Estimates, from a fitted model

# ML-estimated Debye temperature [kelvins]; ML-estimated bulk modulus B [GPa]
MnSi0.88Ge0.12 = 620 161
La2P12Pd = 350 60
K2CoIn = 140 13.9
TmWSn5 = 240 82
LiCa7SbP4 = 360 47.8
W5Se0.5Te0.5B2 = 340 241
AlMoC = 560 196
Ga4Ir2O = 270 173